Properties predicted by machine learning for possibly hypothetical materials (not simulated directly):

Crystal  Space group  Theory  Second-order elastic constant C33 [GPa]
Ag3Bi3HfSe8  R-3m  ML-r2SCAN+rVV10  73
Pd2SrB2C  I4/mmm  ML-r²SCAN  242